Surrogate-model predictions

Within surrogate r²SCAN+rVV10, P42/mnm RuO2(110) on Immm Ti3B4(001) is found to have a work of interfacial separation of 5.83 J m-2.
PdCoO₂ (011̄2)/Mo₂C (101) was studied in surrogate r²SCAN+rVV10, where its work of interfacial separation equals 3.03 J m-2.
ZrTe (101̄1)/Mo₃B₂ (110) was studied in surrogate r²SCAN+rVV10, where its work of interfacial separation equals 3.33 J m-2.
Within surrogate r²SCAN+rVV10, MgTa₂O₆ (100)/YPO₄ (110) is found to have a work of interfacial separation of 1.67 J m-2.
LaZn₅ (101̄0)/Rb₂Se (110) was studied in surrogate r²SCAN+rVV10 (remark: this method failed a lab check: work of separation), where its work of interfacial separation equals 0.91 J m-2.
Rh (111)/ZrB₁₂ (111) was studied in surrogate r²SCAN+rVV10, where its work of interfacial separation equals 5.73 J m-2.
tetragonal PbTiO₃ (210)/LiI (100) was studied in surrogate r²SCAN+rVV10, where its work of interfacial separation equals 0.92 J m-2.
Within surrogate r²SCAN+rVV10, Cr₂AlC (0001)/V₃B₂ (100) is found to have a work of interfacial separation of 5.42 J m-2.
Within surrogate r²SCAN+rVV10, VTc (110)/Mo₂C (101) is found to have a work of interfacial separation of 4.81 J m-2.
ZrSi (001)/Na (110) was studied in surrogate r²SCAN+rVV10, where its work of interfacial separation equals 1.01 J m-2.
Within surrogate r²SCAN+rVV10, Ir₂Si (100)/Zr₃Te (110) is found to have a work of interfacial separation of 5.86 J m-2.
Within surrogate r²SCAN+rVV10, Nb₂C (201)/NiAs (101̄0) is found to have a work of interfacial separation of 2.91 J m-2.